Q: What does ML-r2SCAN give for Na2Th2Se5 (space group Cmc21)?
A: The G is 16.7 GPa.

Q: What does ML-r2SCAN give for Co3Fe18Mn2Si12V10 (space group P3m1)?
A: The G is 141 GPa.